Predictions of a model fitted to DFT (not calculations):

Crystal; Symmetry; Theory; Estimated VBM–CBM gap [eV]
SrY4Sc3VO14; Cmcm; ML-DFT-HSE06; 3.12